Please note that all values here are machine-learned estimates of the indicated method's results, not actual calculations or measurements. Some random noise has been added.

[surrogate HSE06] The neutral-pair binding energy (positive when the pair is more stable than its separate neutral parts) for one C atom in place of a host Si atom paired with substitutional Pd on the Si site at nearest-neighbour distance in SiGe (F-43m) is about 0.26 eV.
Surrogate HSE06 vacancy-dopant cluster binding energy (amount by which the neutral cluster lies below all its isolated neutral parts) for the SSeV complex in Si (Fd-3m): about 5.6 eV.
The value we adopt for the surrogate HSE06 total binding energy (neutral cluster relative to all its separate neutral parts, positive if bound) of the vacancy-dopant cluster CSn2V in germanium is 1.4 eV.
For the first-neighbour pair formed by an interstitial Na atom and B substituting for Ge in SiGe, the surrogate HSE06 defect binding energy (pair and separate parts all uncharged, positive means bound) is 1.1 eV.
At the surrogate HSE06 level, the total binding energy (energy released on assembling the neutral cluster from isolated neutral defects) for a dopant-vacancy complex of composition BCV in silicon is 1.72 eV.
The surrogate HSE06 data give the binding energy (neutral pair relative to its separate neutral parts, positive if bound) for the H-on-Ge substitution with an extra Cl atom between lattice sites as its nearest neighbour in germanium as about 2.2 eV.
The surrogate HSE06 functional places the binding energy (drop in energy from two distant neutral defects to one neutral pair) for a pair of adjacent defects in germanium comprising one Bi atom in place of a host Ge atom and a single Pt interstitial at 0.6 eV.
This section concerns N at an interstitial site and one Sb atom in place of a host Ge atom on neighbouring sites in Ge (Fd-3m) (remark: all defects neutral), whose pairwise binding energy in surrogate HSE06 is 0.8 eV.
Going by surrogate HSE06, the neutral-pair binding energy (positive when the pair is more stable than its separate neutral parts) for SiGe (F-43m) with the Sn_Ge substitutional defect sitting right next to substitutional N on the Si site should be 0.7 eV.
With exchange and correlation described by surrogate HSE06, the defect binding energy (pair and separate parts all uncharged, positive means bound) for a pair of adjacent defects in Ge (Fd-3m) comprising substitutional Bi on the Ge site and one Al atom in place of a host Ge atom is about 0.93 eV.
Q: What is the surrogate HSE06 binding energy of the added interstitial for a cluster of three As substituted next to a vacancy in Si (Fd-3m) with Pt at an interstitial site attached (remark: all defects neutral)? A: about 3.0 eV.
